# Machine-learning estimates for possibly hypothetical materials

| Formula | Space group | Method | DOS at the Fermi level [per eV per atom] |
|---|---|---|---|
| Sr6S3F | Cmc21 | ML-r²SCAN+rVV10 | 0.31 |
| BiMnSe2 | P1 | ML-r²SCAN+rVV10 | 0.28 |
| Sr3CaAl20Ir4 | P4mm | ML-r2SCAN meta-GGA | 0.35 |
| SrCu | Cmcm | ML-r2SCAN meta-GGA | 0.59 |
| SrPd3 | R-3m | ML-r2SCAN meta-GGA | 0.8 |
| Nd3Co2Pd | P4/mmm | ML-r2SCAN meta-GGA | 0.44 |
| SrCu2Sn2 | C2/m | ML-r2SCAN meta-GGA | 0.35 |
| La5In7AsPd5 | C2/m | ML-r²SCAN+rVV10 | 0.48 |
| Ba3Pd4Bi2Au2 | P-3m1 | ML-r²SCAN+rVV10 | 0.41 |
| LaMg2Ag | Cmcm | ML-r2SCAN meta-GGA | 0.60 |
| Li27Tb3SnGe13 | P4/mmm | ML-r2SCAN meta-GGA | 0.17 |
| BaGe2Sn2 | I4/mmm | ML-r2SCAN meta-GGA | 0.38 |
| Y2ZnGa | Amm2 | ML-r2SCAN meta-GGA | 0.61 |
| MgCo2GeC | Cmcm | ML-r2SCAN meta-GGA | 0.41 |
| Nb2VIr | Ama2 | ML-r2SCAN meta-GGA | 0.54 |
| Sr5Li4 | Imm2 | ML-r2SCAN meta-GGA | 0.8 |
| Y3SeZr8 | R3m | ML-r2SCAN meta-GGA | 1.0 |
| MnCu2Ag3 | Pm-3m | ML-r2SCAN meta-GGA | 0.32 |
| Ba8AgC2 | C2/m | ML-r²SCAN+rVV10 | 0.67 |
| Ta4Nb5Rh | P4/mmm | ML-r2SCAN meta-GGA | 1.1 |
| ScPtGa2 | P4/nmm | ML-r2SCAN meta-GGA | 0.41 |
| Ti7Zn4Ir2W | P4/mmm | ML-r2SCAN meta-GGA | 0.55 |
| Mg3ZnGa2 | Ibam | ML-r2SCAN meta-GGA | 0.30 |
| BaLaCr2O6 | P4/mmm | ML-r²SCAN+U | 0.30 |